Surrogate-model predictions

We ran estimated HSE06 on a nearest-neighbor Mn$_{\mathrm{i}}$–Ga$_{\mathrm{Si}}$ pair in 4H-SiC and found that its binding energy E$_{b}$ for Ga$_{\mathrm{Si}}^{-}$ + Mn$_{\mathrm{i}}^{+}$ -> (Ga$_{\mathrm{Si}}$–Mn$_{\mathrm{i}}$)$^{0}$ (positive means attraction) is 0.85 eV.

When a nearest-neighbor Pt$_{\mathrm{C}}$–O$_{\mathrm{C}}$ pair in C in Fd$\bar{3}$m, No. 227 is calculated with ML-estimated HSE06, the binding energy E$_{b}$ for O$_{\mathrm{C}}^{0}$ + Pt$_{\mathrm{C}}^{-}$ -> (O$_{\mathrm{C}}$–Pt$_{\mathrm{C}}$)$^{-}$ (positive means attraction) is 4.51 eV.

We ran ML-predicted r2SCAN on Br diffusing interstitially in corundum Al$_{2}$O$_{3}$ (charge state +3) and found that its migration barrier is 2.67 eV.

When a nearest-neighbor H$_{\mathrm{i}}$–Hf$_{\mathrm{O}}$ pair in polar orthorhombic HfO$_{2}$ in Pca2$_{1}$, No. 29 is calculated with ML-HSE06, the binding energy E$_{b}$ for Hf$_{\mathrm{O}}^{-}$ + H$_{\mathrm{i}}^{-}$ -> (Hf$_{\mathrm{O}}$–H$_{\mathrm{i}}$)$^{2-}$ (positive means attraction) is 0.81 eV.

When a vacancy of Ga next to interstitial Li in wurtzite GaN in P63mc is calculated with surrogate HSE06 (remark: shallow levels aren't counted), the (2−/−) double acceptor level below the conduction band is 1.73 eV.

When the complex formed by vanadium at an interstitial site and substitutional Fe on the Ga site in β-Ga$_{2}$O$_{3}$ is calculated with estimated HSE06, the binding energy E$_{b}$ for Fe$_{\mathrm{Ga}}^{0}$ + vanadium$_{\mathrm{i}}^{2+}$ -> (Fe$_{\mathrm{Ga}}$–vanadium$_{\mathrm{i}}$)$^{2+}$ (positive means attraction) is 0.24 eV.

When a nearest-neighbor I$_{\mathrm{O}}$–Ba$_{\mathrm{Zr}}$ pair in monoclinic ZrO$_{2}$ is calculated with ML-predicted HSE06, the binding energy E$_{b}$ for E$_{F}$ = E$_{v}$ + E$_{g}$/2 (positive means attraction) is 1.2 eV.

When the complex formed by vanadium at an interstitial site and an As-on-Ga antisite in zincblende GaAs in F$\bar{4}$3m, No. 216 is calculated with ML-estimated HSE06 (remark: shallow levels aren't counted), the (0/+) donor level below the conduction band is 0.23 eV.

We ran ML-predicted HSE06 on Li on La's site next to Sr on La's site in rhombohedral LaAlO3 in R-3c and found that its binding energy E$_{b}$ for Li$_{\mathrm{La}}^{+}$ + Sr$_{\mathrm{La}}^{-}$ -> (Li$_{\mathrm{La}}$–Sr$_{\mathrm{La}}$)$^{0}$ (positive means attraction) is 0.63 eV.

We ran ML-estimated HSE06 on a nearest-neighbor Ge$_{\mathrm{i}}$–N$_{\mathrm{Si}}$ pair in zincblende Si$_{0.5}$Ge$_{0.5}$ (modeled as an ordered alloy) and found that its binding energy E$_{b}$ for n-type limit, E$_{F}$ = E$_{c}$ (positive means attraction) is 1.89 eV.

We ran ML-estimated HSE06 on the complex formed by vanadium at an interstitial site and substitutional Ga on the Si site in α-quartz SiO$_{2}$ in P3$_{2}$21, No. 154 and found that its binding energy E$_{b}$ for Ga$_{\mathrm{Si}}^{0}$ + vanadium$_{\mathrm{i}}^{2+}$ -> (Ga$_{\mathrm{Si}}$–vanadium$_{\mathrm{i}}$)$^{2+}$ (positive means attraction) is 1.58 eV.

We ran ML-HSE06 on the complex formed by a substitutional vanadium impurity and a substitutional N impurity in diamond cubic Si in Fd$\bar{3}$m, No. 227 (remark: shallow levels aren't counted) and found that its (−/0) acceptor level above the valence band is 1.09 eV.

When a nearest-neighbor Li$_{\mathrm{i}}$–Sc$_{\mathrm{Si}}$ pair in beta-Si$_{3}$N$_{4}$ is calculated with ML-estimated HSE06, the binding energy E$_{b}$ for neutral pair from neutral constituents (positive means attraction) is 5.57 eV.

We ran ML-predicted HSE06 on F on Ge's site next to interstitial Li in diamond-cubic Ge in Fd-3m (remark: shallow levels aren't counted) and found that its (0/+) donor level above the valence band is 0.23 eV.

We ran ML-predicted r2SCAN on vacancy-assisted diffusion of substitutional Mn on Mg sites in rocksalt MgO (charge state -1) and found that its migration barrier is 2.42 eV.

We ran ML-estimated HSE06 on a nearest-neighbor Cr$_{\mathrm{i}}$–Cl$_{\mathrm{i}}$ pair in rutile (TiO$_{2}$) and found that its binding energy E$_{b}$ for Cl$_{\mathrm{i}}^{-}$ + Cr$_{\mathrm{i}}^{+}$ -> (Cl$_{\mathrm{i}}$–Cr$_{\mathrm{i}}$)$^{0}$ (positive means attraction) is 0.38 eV.

We ran ML-estimated HSE06 on a nearest-neighbor Li$_{\mathrm{i}}$–Sr$_{\mathrm{La}}$ pair in hexagonal La$_{2}$O$_{3}$ in P$\bar{3}$m1, No. 164 (remark: shallow levels aren't counted) and found that its (0/+) donor level above the valence band is 0.46 eV.

When C on O's site next to interstitial N in HfZrO4 in Pc (an ordered alloy) is calculated with ML-predicted HSE06, the binding energy E$_{b}$ for neutral pair from neutral constituents (positive means attraction) is 2.81 eV.